- Ti3SnO (space group Cmcm): ML-DFT (r2SCAN) ρ 6.21 g/cm³
- Sr6Zr3VO13 (space group #74): ML-DFT (r2SCAN) ρ 5.19 g/cm³